Approximate values from a learned model:

With ML-r2SCAN, we obtain for the (001) Cu2RhMg2 surface (C2/m) a vacuum work function of 3.80 eV.
Calculations on the TeOCl2 bilayer with ML-r2SCAN+rVV10 (remark: this method failed a lab check) yield a separation energy per unit area of 0.249 J/m2.